{"compound": "ZnSiAsP", "space_group": "I212121, orthorhombic", "system": "point defect V(As)", "method": "ML-r2SCAN with HSE06 band edges", "remark": "further charges may be stable", "ε(1+/0) − Ev [eV]": 0.66}
{"compound": "IrSi3As3", "space_group": "P21", "system": "interstitial Ir", "method": "ML-r2SCAN+rVV10 with HSE06 band edges", "remark": "further charges may be stable", "ε(1+/0) − Ev [eV]": 0.68}
{"compound": "Ra2SiO4", "space_group": "P21/c, monoclinic", "system": "point defect Fe(Ra)", "method": "ML-HSE06", "remark": "further charges may be stable", "ε(1+/0) − Ev [eV]": 1.79}
{"compound": "Na7Al8AgS16", "space_group": "P63/mmc", "system": "Sr on Na's site", "method": "ML-HSE06", "remark": "further charges may be stable", "ε(1+/0) − Ev [eV]": 3.26}
{"compound": "Ba4P2S", "space_group": "I-42d, tetragonal", "system": "point defect S(Ba)", "method": "ML-DD-RSH-CAM", "remark": "further charges may be stable", "ε(1+/0) − Ev [eV]": 0.47}
{"compound": "MnZn2MgS4", "space_group": "I-42m, tetragonal", "system": "point defect Zn(i)", "method": "ML-r2SCAN+rVV10 with HSE06 band edges", "remark": "further charges may be stable", "ε(1+/0) − Ev [eV]": 2.48}
{"compound": "ordered In1.5Al0.5O3", "space_group": "R-3, rhombohedral", "system": "point defect Mg(O)", "method": "ML-r2SCAN with HSE06 band edges", "remark": "further charges may be stable", "ε(1+/0) − Ev [eV]": 3.16}
{"compound": "TiSrO3", "space_group": "I4/m, tetragonal", "system": "point defect H(i)", "method": "ML-DD-RSH-CAM", "remark": "further charges may be stable", "ε(1+/0) − Ev [eV]": 4.45}
{"compound": "Ag2ZnGeSe2S2", "space_group": "Pmn21", "system": "Sr on Ag's site", "method": "ML-HSE06", "remark": "further charges may be stable", "ε(1+/0) − Ev [eV]": 1.46}
{"compound": "BaSiO3", "space_group": "C2/c, monoclinic", "system": "point defect Si(i)", "method": "ML-HSE06", "remark": "further charges may be stable", "ε(1+/0) − Ev [eV]": 4.75}
{"compound": "InK9Ge3O12", "space_group": "P21/c, monoclinic", "system": "point defect Ag(O)", "method": "ML-HSE06", "remark": "further charges may be stable", "ε(1+/0) − Ev [eV]": 2.71}
{"compound": "KRbS", "space_group": "Pnma, orthorhombic", "system": "point defect Ba(K)", "method": "ML-r2SCAN+rVV10 with HSE06 band edges", "remark": "further charges may be stable", "ε(1+/0) − Ev [eV]": 3.34}
{"compound": "MgS", "space_group": "F-43m", "system": "Cu on Mg's site", "method": "ML-DD-RSH-CAM", "remark": "further charges may be stable", "ε(1+/0) − Ev [eV]": 1.14}
{"compound": "C15H16ClN3O4", "space_group": "P-1, triclinic", "system": "point defect V(N)", "method": "ML-HSE06", "remark": "further charges may be stable", "ε(1+/0) − Ev [eV]": 0.80}
{"compound": "PtSm2BaO5", "space_group": "P4/mbm, tetragonal", "system": "point defect La(Ba)", "method": "ML-r2SCAN with HSE06 band edges", "remark": "further charges may be stable; 4f levels left out", "ε(1+/0) − Ev [eV]": 2.98}
{"compound": "M-TaHoO4", "system": "point defect Zr(Ho)", "method": "ML-HSE06", "remark": "further charges may be stable; 4f levels left out", "ε(1+/0) − Ev [eV]": 4.92}
{"compound": "HfCu3O5", "space_group": "P21, monoclinic", "system": "point defect Nb(Hf)", "method": "ML-HSE06", "remark": "further charges may be stable", "ε(1+/0) − Ev [eV]": 1.97}
{"compound": "InFeCu2S4", "space_group": "I-42m, tetragonal", "system": "point defect Cu(i)", "method": "ML-r2SCAN with HSE06 band edges", "remark": "further charges may be stable", "ε(1+/0) − Ev [eV]": 1.22}
{"compound": "TiHf3Pb4O12", "space_group": "P1, triclinic", "system": "point defect Sb(Pb)", "method": "ML-r2SCAN with HSE06 band edges", "remark": "further charges may be stable", "ε(1+/0) − Ev [eV]": 3.19}
{"compound": "Sr2Si2Se5", "space_group": "P21/c, monoclinic", "system": "point defect N(Se)", "method": "ML-r2SCAN+rVV10 with HSE06 band edges", "remark": "further charges may be stable", "ε(1+/0) − Ev [eV]": 0.42}
{"compound": "ZnGeO3", "space_group": "R3c, rhombohedral", "system": "point defect Gd(Zn)", "method": "ML-HSE06", "remark": "further charges may be stable; 4f levels left out", "ε(1+/0) − Ev [eV]": 3.72}
{"compound": "Zn2SnSiP4", "space_group": "I-4", "system": "Sn on Zn's site", "method": "ML-HSE06", "remark": "further charges may be stable", "ε(1+/0) − Ev [eV]": 1.66}
{"compound": "Y2Rb5Si4O13F", "space_group": "P21/m, monoclinic", "system": "point defect V(F)", "method": "ML-HSE06", "remark": "further charges may be stable", "ε(1+/0) − Ev [eV]": 4.24}
{"compound": "BeHg2CdSe4", "space_group": "I-42m", "system": "La on Hg's site", "method": "ML-HSE06", "remark": "further charges may be stable", "ε(1+/0) − Ev [eV]": 1.15}